Estimates, from a fitted model

For each compound: ML-estimated bulk modulus [GPa]; ML-estimated room-temperature thermal conductivity [W/(m K)]
ScCrSb₃ is 78 6.3
Tm₂Os₂O₇ is 197 3.39
Rb₂PtBr₆ (Fm3̄m) is 13.8 0.65
Eu₄TiO₄S₄ is 103 2.09
Cr₆AgS₂ is 119 2.64
Na₄ZnTeO₆ is 80 1.97
CuEuO₃ is 163 4.91
NaHgBr₃ is 16.6 0.382